## non-crystalline Hf0.61Mg0.29Sc0.1O1.66
ML-r2SCAN meta-GGA results
remark: a learned potential made the glass
total dielectric constant (electronic + ionic): 17.4

## film of CaMg2Sb2 (0001) (P-3m1) on CaCd2P2 (10-11) (P-3m1)
ML-r2SCAN+rVV10 with HSE06 band edges results
Ev(film) - Ev(substrate): 0.38 eV

## ZnAlSbTe in #160
ML-r2SCANh results
remark: without LO-TO splitting
ω_max(Γ): 322 cm-1

## CaAg4Au in F-43m
ML-r2SCAN meta-GGA results
predicted electronic band gap: 0.00 eV

## junction between Hg0.5625Zn0.1875Cd0.25Te and Zn0.0625Mg0.9375Te, pseudomorphic on CdTe(110)
ML-HSE06 + SOC results
remark: this method failed a lab check
Ec(second layer) - Ec(first layer): 1.52 eV

## AgCd2AlS4 in #121
ML-r2SCAN meta-GGA results
high-frequency dielectric constant ε∞: 5.36

## TbAl2Si2 in #164
ML-r2SCAN meta-GGA results
heat of formation: -0.43 eV atom⁻¹

## Cr3Sn4AuS9 in R3m
ML-r2SCAN+rVV10 results
heat of formation: -0.62 eV atom⁻¹

## P-43m Cu3TaS4(110) on F-43m CdS(110)
ML-r2SCAN+rVV10 results
remark: this method failed a lab check
work of separation per unit area: 0.74 J/m²

## amorphous Zn61Mg20B12Ge7 oxide
ML-r2SCAN with HSE06's shift results
remark: a learned potential made the glass; this method failed a lab check
predicted Tauc gap: 3.02 eV

## Mo2B in P-31m, Mo migration by the interstitial mechanism, path: the easiest
ML-r2SCAN on a learned potential's paths results
migration barrier: 0.59 eV

## HfO2–Ca3Ru interface, with 4.5 interfacial O atoms per nm²
ML-r2SCAN meta-GGA results
remark: a learned potential made the glass
ideal work of separation with unrelaxed surfaces: 3.02 J/m²